Estimated by a model fitted to DFT

| formula | theory | remark | result |
|---|---|---|---|
| P6/mmm ZrB2(10-11) on I4mm BaSrTi2O6(100) [perovskite (110)] | estimated r2SCAN+rVV10 | this method failed a lab check: work of separation | work per unit area to separate the interface into two free surfaces 1.83 J m⁻² |
| film of cubic Co₂MnSi(110) on fcc Al(110) | estimated r2SCAN+rVV10 | - | work per unit area to separate the interface into two free surfaces 3.47 J m⁻² |
| film of hexagonal Ti₃Se₄(10-10) on bcc Li(110) | estimated r2SCAN+rVV10 | - | work per unit area to separate the interface into two free surfaces 1.59 J m⁻² |
| film of c-BN(110) on tetragonal K₂PdCl₄(201) | estimated r2SCAN+rVV10 | - | work per unit area to separate the interface into two free surfaces 0.36 J m⁻² |
| I4/mcm KInTe2(100) on R-3m Sb2Te2Se(0001) | estimated r2SCAN+rVV10 | - | work per unit area to separate the interface into two free surfaces 0.24 J m⁻² |
| film of orthorhombic YCuS₂(101) on trigonal Sm₂O₂Se(01-11) | estimated r2SCAN+rVV10 | - | work per unit area to separate the interface into two free surfaces 0.85 J m⁻² |
| film of tetragonal Nb₅Te₄(110) on cubic YH₂(111) | estimated r2SCAN+rVV10 | - | work per unit area to separate the interface into two free surfaces 0.99 J m⁻² |
| film of β-W(110) on bcc Na(100) | estimated r2SCAN+rVV10 | - | work per unit area to separate the interface into two free surfaces 1.35 J m⁻² |
| film of hexagonal Ru(0001) on monoclinic NbAs₂(20-1) | estimated r2SCAN+rVV10 | - | work per unit area to separate the interface into two free surfaces 3.59 J m⁻² |
| Fe(110) on MgO(110) (rock salt structure) | estimated r2SCAN+rVV10 | this method failed a lab check: a work of adhesion's change between two substrates | reversible work per unit area to separate the interface into two free surfaces 2.11 J m⁻² |
| film of Heusler Co₂FeSi(100) on SiO₂(100) [P4₁2₁2] | estimated r2SCAN+rVV10 | this method failed a lab check: work of separation | work per unit area to separate the interface into two free surfaces 2.31 J m⁻² |
| film of hexagonal Hf₅Ge₃(0001) on orthorhombic YCuS₂(001) | estimated r2SCAN+rVV10 | this method failed a lab check: work of separation | work per unit area to separate the interface into two free surfaces 1.5 J m⁻² |
| film of cubic TiRu(100) on cubic LaN(100) | estimated r2SCAN+rVV10 | this method failed a lab check: work of separation | work per unit area to separate the interface into two free surfaces 2.31 J m⁻² |
| P212121 GeF2(011) on Pnnm CaBr2(110) | estimated r2SCAN+rVV10 | - | work per unit area to separate the interface into two free surfaces 0.42 J m⁻² |
| film of tetragonal Hf₂Si(101) on CsCl-type TbZn(110) | estimated r2SCAN+rVV10 | - | work per unit area to separate the interface into two free surfaces 2.75 J m⁻² |
| film of hexagonal LaCu₂(10-11) on hexagonal ZnO(10-10) | estimated r2SCAN+rVV10 | this method failed a lab check: work of separation | work per unit area to separate the interface into two free surfaces 2.42 J m⁻² |
| Cmcm YGe(111) on Pnma Ca2Ge(100) | estimated r2SCAN+rVV10 | this method failed a lab check: work of separation | work per unit area to separate the interface into two free surfaces 1.03 J m⁻² |
| film of cubic ScPd₃(111) on rhombohedral Sb₂Te₃(0001) | estimated r2SCAN+rVV10 | this method failed a lab check: work of separation | work per unit area to separate the interface into two free surfaces 1.46 J m⁻² |
| film of tetragonal CuAlSe₂(101) on tetragonal CuGaS₂(101) | estimated r2SCAN+rVV10 | - | work per unit area to separate the interface into two free surfaces 1.7 J m⁻² |
| film of rhombohedral IrF₃(10-14) on SiO₂(001) [I-42d] | estimated r2SCAN+rVV10 | - | work per unit area to separate the interface into two free surfaces 2.27 J m⁻² |
| film of orthorhombic SrCaSn(001) on orthorhombic Sr₂Sn(001) | estimated r2SCAN+rVV10 | - | work per unit area to separate the interface into two free surfaces 1.34 J m⁻² |
| P6/mmm YGa2(11-20) on Pm-3m LaCd(110) | estimated r2SCAN+rVV10 | - | work per unit area to separate the interface into two free surfaces 2.08 J m⁻² |
| film of cubic Pd₁₃Te₃(111) on β-Ta₂N(0001) | estimated r2SCAN+rVV10 | - | work per unit area to separate the interface into two free surfaces 4.52 J m⁻² |
| film of cubic Fe(110) on L12 Ni₃Si(110) | estimated r2SCAN+rVV10 | - | work per unit area to separate the interface into two free surfaces 4.56 J m⁻² |
| film of tetragonal Ti₄O₅(100) on rhombohedral ZnSnF₆(11-20) | estimated r2SCAN+rVV10 | this method failed a lab check: work of separation | work per unit area to separate the interface into two free surfaces 2.8 J m⁻² |
| Al₃Sc(111) on diamond-structured C(110) | estimated r2SCAN+rVV10 | this method failed its lab check | reversible work per unit area to separate the interface into two free surfaces 4.01 J m⁻² |
| P42/mnm IrO2(100) on P63/mmc V2AlC(0001) | estimated r2SCAN+rVV10 | - | work per unit area to separate the interface into two free surfaces 5.83 J m⁻² |
| CoAl(110) on Nb₂O₅(110) | estimated r2SCAN+rVV10 | this method failed a lab check: a work of adhesion's change between two substrates | reversible work per unit area to separate the interface into two free surfaces 1.24 J m⁻² |
| Cmcm NiB(010) on Pm-3n Nb3Sn(110) | estimated r2SCAN+rVV10 | - | work per unit area to separate the interface into two free surfaces 3.87 J m⁻² |
| AgMg(110) on ZrSi(210) (FeB structure) | estimated r2SCAN+rVV10 | this method has passed no lab check, and failed one on pairs that react | reversible work per unit area to separate the interface into two free surfaces 2.13 J m⁻² |
| film of hexagonal Ti₂InN(0001) on bcc Nb(110) | estimated r2SCAN+rVV10 | - | work per unit area to separate the interface into two free surfaces 4.7 J m⁻² |
| film of cubic Sc₃InN(110) on CdSb-type ZnAs(010) | estimated r2SCAN+rVV10 | this method failed a lab check: work of separation | work per unit area to separate the interface into two free surfaces 2.23 J m⁻² |